* CoF2Zn8 (Immm): ML-r2SCAN bandgap calculated with spin–orbit coupling (SOC) 0.00 eV
* Rb3(B12H12)At (P2_12_12_1, #19): ML-r2SCAN shifted to the HSE06 gap optical anisotropy Δn in the long-wavelength limit 0.0057
* Mg4MnCoO6 (C2/m, #12): ML-r2SCAN+U shifted to the HSE06 gap index of refraction n for 589 nm light 1.87
* Y3Zn4Sb2 (C2/m, #12): ML-r2SCAN universal anisotropy index (5G_V/GR + KV/KR − 6) 0.41
* Rb3U2BiS6 (C2/m, #12): ML-r2SCAN+rVV10 ρ_calc 5.42 g/cm3
* CaLaTe16W12 (P3m1, #156): ML-r2SCAN+rVV10 650 nm reflectance 39.8 %
* MgZnSeS (Pna2_1, #33): ML-r2SCAN+rVV10 and r2SCAN max. polar LO freq. 378 cm^-1
* Zr7In4Cu3Ni (C2/m, #12): ML-r2SCAN imaginary part of the dielectric constant due to interband transitions at 0.5 eV 68
* LiZnN (P2_1/c, #14): ML-r2SCAN C33 215 GPa
* Sr5CPb3 (P6_3/mcm, #193): ML-r2SCAN absorptive part ε2 of the complex permittivity for 633 nm light 14.5
* NaZr(SO4)2 (C2/m), at 300 K: ML-r2SCAN+U mode-heat-capacity-weighted average anharmonic linewidth as a percentage of frequency 6.70
* Ba3LaSnGe2Au6 (P1, #1): ML-r2SCAN daylight transmission at 10 nm thickness 35.4 %
* MgPtAl2 (Cmcm, #63): ML-r2SCAN longitudinal speed of sound 5.01 km s⁻¹
* Co3Ag2Fe (P4/mmm): ML-r2SCAN Debye temperature 348 K
* Sc3Th2N4 (R-3m, #166): ML-r2SCAN −Re(ε)/Im(ε) at a wavelength of 633 nm 0.65
* EuMgAl4Zn2 (P4/mmm, #123): ML-r2SCAN (remark: probably metallic, and in good metals electrons carry most of the heat) κph,min 0.88 W/(m K)
* YPdIn (P-62m, #189): ML-r2SCAN daylight transmission at 10 nm thickness 26.8 %
* Ti3CaY3Te8 (R-3m, #166): ML-r2SCAN+rVV10 percentage of solar radiation absorbed by an opaque slab 67.8 %
* Ca2Mg3Au9 (C222, #21): ML-r2SCAN imaginary part of the dielectric constant due to interband transitions at 3 eV 6.19
* BaPtF6 (P-31c, #163): ML-r2SCAN in-plane (ab) electron effective mass 6.6 mₑ
* TiPbCl2F12 (R3m): ML-r2SCAN+U+rVV10 bulk/shear modulus ratio 2.76
* SrCe2Pa2S2N6 (Cmm2): ML-r2SCAN shifted to the HSE06 gap ideal PCE at 0.5 μm absorber thickness (direct transitions only) 23.6 %
* ZnMn4S8 (F-43m, #216): ML-r2SCAN Poisson coefficient 0.291
* Mn2Cr6SiSn3O17 (Aea2, #41): ML-r2SCANh, of the electrons alone, at long wavelengths birefringence Δn 0.068